Estimated by a model fitted to DFT

| compound | method | remark | work of separation [J/m^2] |
|---|---|---|---|
| cubic Sr3SnO(100)/monoclinic TaSb2(20-1) | ML-r2SCAN+rVV10 | - | 1.6 |
| δ-ZnCl2(100)/rhombohedral CaUO4(01-12) | ML-r2SCAN+rVV10 | - | 0.8 |
| tetragonal CrO2(100)/tetragonal TmOI(001) | ML-r2SCAN+rVV10 | this method failed a lab check: work of separation | 0.3 |
| L21 Co2FeAl(111)/rhombohedral CsICl2(11-20) | ML-r2SCAN+rVV10 | this method failed a lab check: work of separation | 1.8 |
| L12 CuAu3(111)/cubic ZrRu(100) | ML-r2SCAN+rVV10 | - | 3.6 |
| hexagonal Pm(0001)/monoclinic Pt3Si(11-1) | ML-r2SCAN+rVV10 | - | 4 |
| Ibam Ba2ZnSb2(011) on R-3m Ba2NF(0001) | ML-r2SCAN+rVV10 | - | 0.8 |
| β′-NbRu(101)/orthorhombic YF3(010) | ML-r2SCAN+rVV10 | this method failed a lab check: work of separation | 1.2 |